# ML estimates for materials that may not exist

monoclinic Ba6Tl2NiAg18 [Cm]; ML-r2SCAN+rVV10; cohesion energy: 3.11 eV atom⁻¹
C24H20Mn3N10S10 [P-1]; ML-r2SCAN+rVV10 shifted to the HSE06 gap; α_direct at λ = 589 nm: 0.1 per μm